Surrogate-model predictions

Migration of the Mn interstitial in 4H-silicon carbide in P6$_{3}$mc (neutral) was studied in ML-estimated DFT (r2SCAN), where its migration barrier equals 2.42 eV.